NiAl(110) on Sc-ended ScB2(0001) (aluminium diboride structure) / ML-r2SCAN+rVV10 (remark: this method failed a lab check) / work of separation: 3.3 J/m²
Bi(0001) coating on Ti-terminated 312 MAX-type Ti₃AlC₂(0001) / ML-r2SCAN+rVV10 (remark: this method failed a lab check) / work of separation: 1.9 J/m²
Ni(001) on Mg-ended MgB2(0001) (aluminium diboride structure) / ML-r2SCAN+rVV10 (remark: this method failed a lab check) / work of separation: 3.7 J/m²
RuAl(110) coating on TiAl-terminated antiperovskite-type Ti₃AlN(001) / ML-r2SCAN+rVV10 (remark: this method failed a lab check) / work of separation: 4.0 J/m²
Sr(111) coating on fluorite-type SrF₂(110) / ML-r2SCAN+rVV10 (remark: this method failed a lab check) / work of separation: 0.6 J/m²
Ni(001) on Mo-ended Mo2B(001) (CuAl2 structure) / ML-r2SCAN+rVV10 (remark: this method failed a lab check) / work of separation: 5.4 J/m²
Pb(001) coating on fluorite-type ThO₂(110) / ML-r2SCAN+rVV10 (remark: this method failed a lab check) / work of separation: 0.6 J/m²
Cu(001) coating on Ti-terminated 211 MAX-type Ti₂AlC(0001) / ML-r2SCAN+rVV10 (remark: this method failed a lab check) / work of separation: 4.3 J/m²
Be(0001) coating on TaN-terminated TaN(10−11) (tungsten carbide type) / ML-r2SCAN+rVV10 (remark: this method failed a lab check) / work of separation: 2.9 J/m²
Cd(0001) coating on wurtzite-type ZnO(11−20) / ML-r2SCAN+rVV10 (remark: this method failed a lab check) / work of separation: 0.9 J/m²
Ir(111) on ZrN(110) (rock salt structure) / ML-r2SCAN+rVV10 (remark: this method failed a lab check) / work of separation: 4.1 J/m²
CoAl(110) coating on TiO₂(001) (anatase type) / ML-r2SCAN+rVV10 (remark: this method failed a lab check) / work of separation: 1.4 J/m²
Ga(010) coating on wurtzite-type BeO(10−10) / ML-r2SCAN+rVV10 (remark: this method failed a lab check) / work of separation: 0.4 J/m²
Pb(001) on V2C(111) (ζ-Fe2N structure) / ML-r2SCAN+rVV10 (remark: this method failed a lab check) / work of separation: 2.0 J/m²
Bi(0001) coating on orthorhombic perovskite-type CaTiO₃(001) / ML-r2SCAN+rVV10 (remark: this method failed a lab check) / work of separation: 0.3 J/m²
Sn(100) coating on CuAl2-type Ta₂Si(101) / ML-r2SCAN+rVV10 (remark: this method failed a lab check) / work of separation: 2.5 J/m²